Estimates, from a fitted model

Columns: ML-estimated band gap [eV]; ML-estimated dielectric constant; ML-estimated Young's modulus E [GPa]; ML-estimated shear modulus G [GPa]; ML-estimated Debye temperature [K]
LaCuSe₃ 0.82 20 66 25.7 230
RbH₃C₄O₄Br₄ 3.53 4.4 12.5 4.91 160
Be₂SiSe₄ 3.07 8 84 33.6 330
K2Ti2Se2O11 3.10 14 87 33.6 400
Sn₀.₉₅₇₁Ge₀.₀₃₉₉Se 0.85 38 44.2 18.4 190
Ga4GeC4 (P63mc) 1.88 16 208 87 520
monoclinic Nd₃Ti₂Se₈Br (#15) 0.73 28 72 28.0 230
Pb₀.₇₉Mg₀.₂₁Se 0.62 140 65 25.8 180
TaH₄BrO₄ 4.01 9 40.5 16.0 260
TbCeTe3 0.66 21 62 24.4 190
BiPtSeI₅ 1.10 14 22.4 8.7 120
MgSiMoO₆ 3.82 9 122 47.0 490
Ho4GaSbSe9 1.47 19 72 27.4 230
Na₃.₆Tl₀.₄MgGe₂Se₆ 2.33 14 37.8 14.7 210
Fe₂NI 1.71 12 67 25.8 230
Rb6CaS4 2.91 7.5 24.5 9.4 180